TiTaGe2 in P-6m2
functional: ML-r²SCAN
estimated band gap Eg: 0.00 eV

Zn6Al2Th3La3 in P6/mmm, hexagonal
functional: ML-r²SCAN+rVV10
estimated band gap Eg: 0.00 eV

zirconium oxydifluoride in C2/c, monoclinic
functional: ML-r²SCAN
estimated band gap Eg: 5.02 eV

Cu4IrHf in F-43m, cubic
functional: ML-r²SCAN
estimated band gap Eg: 0.00 eV

In2Ba6O in Fm-3m, cubic
functional: ML-r²SCAN
estimated band gap Eg: 0.00 eV

Ni8MnTe2 in C2/m, monoclinic
functional: ML-r²SCAN
estimated band gap Eg: 0.00 eV

K10SiS14 in Pm, monoclinic
functional: ML-r²SCAN
estimated band gap Eg: 2.29 eV

Ni8LiLaP4 in Pm, monoclinic
functional: ML-r²SCAN
estimated band gap Eg: 0.00 eV

MgNiO2 in Pm
functional: ML-r²SCAN+U
estimated band gap Eg: 3.20 eV

SrCoP2O8 in R-3, rhombohedral
functional: ML-r²SCAN+U
estimated band gap Eg: 1.29 eV

SbS2 in P2_1/c, monoclinic
functional: ML-r²SCAN
estimated band gap Eg: 1.25 eV

CoPaHfSiAs2 in Cm, monoclinic
functional: ML-r²SCAN+rVV10
estimated band gap Eg: 0.00 eV

Cr6Si2GeS12 in Imma, orthorhombic
functional: ML-r²SCAN
estimated band gap Eg: 0.08 eV

Nb2NiZn in P4/mmm
functional: ML-r²SCAN
estimated band gap Eg: 0.00 eV

Hf2Zr3Rh in Cmmm
functional: ML-r²SCAN
estimated band gap Eg: 0.00 eV

Ni2ZrY in P4/mmm, tetragonal
functional: ML-r²SCAN
estimated band gap Eg: 0.00 eV

Ba24V15O64P in R3m, rhombohedral
functional: ML-r²SCAN
estimated band gap Eg: 4.04 eV

Tb2AlH3O3 in Imm2
functional: ML-r²SCAN
remark: 4f levels left out
estimated band gap Eg: 3.47 eV

NaCu3HfSnO6 in C2
functional: ML-r²SCAN
estimated band gap Eg: 1.63 eV

RuTaNaB in F-43m, cubic
functional: ML-r²SCAN
estimated band gap Eg: 0.00 eV

TiInF5 in Immm, orthorhombic
functional: ML-r²SCAN+U
estimated band gap Eg: 1.98 eV

Ir4CoFe3 in Im-3m, cubic
functional: ML-r²SCAN
estimated band gap Eg: 0.00 eV

NbV6FeSiRu7 in P2/m
functional: ML-r²SCAN
estimated band gap Eg: 0.00 eV

H30C18ClO16F in P6_3mc, hexagonal
functional: ML-r²SCAN+rVV10
estimated band gap Eg: 3.75 eV

Th3NiSiS7 in P63
functional: ML-r²SCAN
estimated band gap Eg: 0.39 eV

Co5SiBi in P4/mmm, tetragonal
functional: ML-r²SCAN+rVV10
estimated band gap Eg: 0.00 eV

Zr2Co3Cu4 in Fmmm
functional: ML-r²SCAN
estimated band gap Eg: 0.00 eV

AuMgLaGe2 in I-4m2, tetragonal
functional: ML-r²SCAN
estimated band gap Eg: 0.00 eV

NpK2O3 in C2/m, monoclinic
functional: ML-r²SCAN+U
estimated band gap Eg: 2.01 eV

IrGe3 in Cmmm, orthorhombic
functional: ML-r²SCAN
estimated band gap Eg: 0.00 eV

IrCr2Fe2Y2B4 in Fmmm, orthorhombic
functional: ML-r²SCAN
estimated band gap Eg: 0.00 eV

Ce5Si3Bi in P6_3/mcm, hexagonal
functional: ML-r²SCAN
estimated band gap Eg: 0.00 eV